Properties predicted by machine learning for materials that may not exist

Calculations on ScHgOS (P4/nmm) with ML-r2SCAN yield an isochoric specific heat at 298 K of 0.293 J/(g K).